Formula; Space group; Method; K0 [GPa]
Ag₂GeTe₃; Imm2, No. 44; ML-r²SCAN+rVV10; 46.3